Machine-learning estimates, not calculations

Within surrogate r²SCAN+rVV10, SnO2(100)/MgV2O6(001) is found to have an interfacial work of separation of 1.23 J m-2.
hexagonal GaN(10-10)/4H SiC(0001)B was studied in surrogate r²SCAN+rVV10, where its interfacial work of separation equals 3.09 J m-2.
Within surrogate r²SCAN+rVV10, Zr5Si3(0001)/SrGa2Te4(010) (remark: this method failed a lab check: work of separation) is found to have an interfacial work of separation of 1.67 J m-2.
Within surrogate r²SCAN+rVV10, Cu2GeTe3(101)/Ba3Nb2O8(0001) (remark: this method failed a lab check: work of separation) is found to have an interfacial work of separation of 0.38 J m-2.